Machine-learning estimates, not calculations

Calculations on a ZnWO4(010)/BiOF(001) stack with estimated r2SCAN+rVV10 yield a work of separation W_sep of 0.54 J m-2.
With estimated r2SCAN+rVV10, we obtain for a Cu2GeTe3(121)/BaNb7O9(001) stack a work of separation W_sep of 0.93 J m-2.
With estimated r2SCAN+rVV10, we obtain for C2/m Pt3Si(11-1) on R-3c InBO3(10-11) (remark: this method failed a lab check: work of separation) a work of separation W_sep of 1.11 J m-2.
With estimated r2SCAN+rVV10, we obtain for a Pa(110)/In6WO12(0001) stack (remark: this method failed a lab check: work of separation) a work of separation W_sep of 4.18 J m-2.
Calculations on a HfMo2(110)/YAg(110) stack with estimated r2SCAN+rVV10 yield a work of separation W_sep of 3.4 J m-2.
Calculations on a Sb2Te(0001)/KDyS2(10-11) stack with estimated r2SCAN+rVV10 (remark: this method failed a lab check: work of separation) yield a work of separation W_sep of 0.27 J m-2.
Calculations on a Nb5Si3(101)/Cr2O3(01-12) stack with estimated r2SCAN+rVV10 (remark: this method failed a lab check: work of separation) yield a work of separation W_sep of 2.87 J m-2.
With estimated r2SCAN+rVV10, we obtain for a Nb3B4(001)/Ta(110) stack a work of separation W_sep of 4.52 J m-2.
With estimated r2SCAN+rVV10, we obtain for a hexagonal YSi2(11-20)/GeSe(001) stack (remark: this method failed a lab check: work of separation) a work of separation W_sep of 0.62 J m-2.
With estimated r2SCAN+rVV10, we obtain for a MgH2(101)/TaBO4(110) stack a work of separation W_sep of 2.11 J m-2.
With estimated r2SCAN+rVV10, we obtain for a W2B(211)/TiN(100) stack a work of separation W_sep of 2.65 J m-2.
Calculations on a TmMg(110)/Nb3Ge(100) stack with estimated r2SCAN+rVV10 yield a work of separation W_sep of 2.98 J m-2.